compound	symmetry	method	highest plasma frequency [eV]
GdWC2	R3m	ML-r2SCAN meta-GGA	3.4